ML-HSE gives orthorhombic SbTe2Zn3 (space group Cmc2_1, orthorhombic) an estimated VBM–CBM gap of 0.00 eV. ML-HSE predicts that triclinic AgGaGe2O16Se4 (space group P-1, triclinic) has an estimated VBM–CBM gap of 3.71 eV. ML-HSE predicts that monoclinic silver tungsten telluride (Ag5W12Te32) (space group Cm, monoclinic) has an estimated VBM–CBM gap of 0.00 eV. ML-HSE predicts that orthorhombic tin zirconium oxide (Sn7ZrO16) (space group Immm, orthorhombic) has an estimated VBM–CBM gap of 3.16 eV. ML-HSE gives monoclinic BrCl3GePb (space group C2/m, monoclinic) an estimated VBM–CBM gap of 3.25 eV. ML-HSE predicts that Mg9Ti3Be2Pt16Au4 (space group Pmm2) has an estimated VBM–CBM gap of 0.00 eV. ML-DD-r²SCANH with spin-orbit coupling predicts that tetragonal Al2GeMgP4 (space group I-42m, tetragonal) has an estimated VBM–CBM gap of 2.37 eV. ML-HSE predicts that orthorhombic rubidium magnesium hydride (Rb4Mg3H10) (space group Cmce, orthorhombic) has an estimated VBM–CBM gap of 4.46 eV. ML-HSE predicts that trigonal AgGaO8S2 (space group P-3, trigonal) has an estimated VBM–CBM gap of 5.57 eV. ML-HSE gives orthorhombic Cs2Hf3Te8 (space group Cmcm, orthorhombic) an estimated VBM–CBM gap of 0.58 eV. ML-HSE predicts that monoclinic C7H4Cl4FAlO (space group P2_1/m, monoclinic) has an estimated VBM–CBM gap of 4.28 eV. ML-HSE gives rhombohedral Fe3Ni21O44OsP6Sn (space group R3, rhombohedral) an estimated VBM–CBM gap of 1.65 eV. ML-HSE gives tetragonal zinc gallium tin arsenide (ZnGa2SnAs4) (space group I-42m, tetragonal) an estimated VBM–CBM gap of 1.01 eV. ML-HSE predicts that monoclinic tantalum chloride (TaCl5) (space group C2/m, monoclinic) has an estimated VBM–CBM gap of 3.93 eV. ML-HSE gives monoclinic BaCaCdF8Sr (space group C2, monoclinic) an estimated VBM–CBM gap of 7.13 eV. an ML model of an optimally tuned hybrid with spin-orbit coupling gives hexagonal F6SiTl2 (space group P6_3mc, hexagonal) an estimated VBM–CBM gap of 7.82 eV. ML-HSE gives monoclinic silver magnesium fluoride (AgMg2F5) (space group C2/m, monoclinic) an estimated VBM–CBM gap of 4.51 eV. ML-HSE gives PdSnF6 (space group R-3) an estimated VBM–CBM gap of 4.23 eV. ML-HSE predicts that monoclinic Cl4STaTl (space group C2, monoclinic) has an estimated VBM–CBM gap of 3.00 eV. ML-HSE predicts that triclinic CH7F5As6O2S (space group P-1, triclinic) has an estimated VBM–CBM gap of 3.88 eV. ML-HSE gives Tl8Mn5O14 (space group R-3c) an estimated VBM–CBM gap of 1.53 eV. ML-HSE06+D3 predicts that tetragonal AgBaCuSe4Si (space group I-4, tetragonal) has an estimated VBM–CBM gap of 1.60 eV. ML-HSE gives monoclinic O8PRbTa2 (space group C2/c, monoclinic) an estimated VBM–CBM gap of 5.09 eV. ML-HSE gives trigonal GaO4P (space group P3_121, trigonal) an estimated VBM–CBM gap of 6.74 eV. ML-HSE gives ZnCd3Se4 (space group Pmm2) an estimated VBM–CBM gap of 1.62 eV. ML-HSE gives triclinic Ho2La3Li10Te20Y5 (space group P-1, triclinic) (remark: 4f levels left out) an estimated VBM–CBM gap of 1.83 eV. ML-HSE predicts that Ag8Zn (space group I4/mmm) has an estimated VBM–CBM gap of 0.00 eV. ML-HSE gives Tl2ZnB2O5 (space group C2/c) an estimated VBM–CBM gap of 3.84 eV. ML-HSE predicts that orthorhombic Ge2MgS4 (space group Pnma, orthorhombic) has an estimated VBM–CBM gap of 2.34 eV. ML-HSE gives triclinic hafnium tungsten oxide (Hf2WO7) (space group P-1, triclinic) an estimated VBM–CBM gap of 3.97 eV. ML-HSE gives monoclinic B24Cl4Li9O40Rb3 (space group Cm, monoclinic) an estimated VBM–CBM gap of 6.92 eV. ML-HSE gives monoclinic Ge6Ni13Pt5Sr2 (space group C2/c, monoclinic) an estimated VBM–CBM gap of 0.00 eV.